Estimates, from a fitted model

Each compound, then its ML-estimated highest optical phonon frequency [cm^-1]
TiCdS3 | 387
LiPr₂Y₇Te₂S₁₂ | 366
YGdO₃ | 619
Ca2YNbV6O21 | 981
Er₀.₉Sc₀.₁AsO₄ [I4₁/amd] | 909
Co₃S₂ | 379
RbMo₂AsH₂O₆ | 1826
K₂CoW₂O₈ | 962
La₂O₂F | 415
NaMgP₃O₉ | 1263
TiAgC2 | 1052
Cs₂Nb₃S₈ | 458
GaAs₀.₆₉P₀.₃₁ | 351
Cs₃TaBr₅Cl₃ | 290
Sb₄S₁₀ | 429
Hg₀.₈₉Cd₀.₁₁Se | 187